At the ML-r2SCAN level, IrHf₂(001) surface [#70] shows a workfunction of 3.90 eV.

At the ML-r2SCAN level, the (013) surface of ScZr3Co4 [Pmmm] shows a workfunction of 3.70 eV.